Rough figures, taken from calculations and perturbed at random.

For Cu in an interstitial position next to substitutional In on the Hf site (Cu$_{i}$–In$_{Hf}$) in monoclinic hafnium oxide (P2$_1$/c, No. 14), the (+/0) defect level above the top of the valence band expected from approximate hybrid DFT (HSE06) is 2.82 eV.
The unrelaxed work of separation W$_{sep}$ obtained with approximate r²SCAN+rVV10 for 1L-MoSSe (Se side down) on a Fe (100) electrode is about 1.3 J m⁻².
The short answer is that the approximate HSE06+SOC Φ$_{Bn}$ shift for P for Ge in the film (site 6, with 5 Ti and 2 Si as neighbours) at a contact of amorphous Ti0.50(Si,Ge)0.50 on Si0.5Ge0.5, sample 6 is 0.0 eV.
Approximate DFT (r2SCAN) upper bound for the barrier height of long-range 3-D migration for Ar hopping between interstitial positions in aluminum nitride (net charge 0) (remark: r2SCAN's barrier changed by +0.46 eV from the smaller supercell to the larger, so it may not be converged in the cell's size): about 2.51 eV.
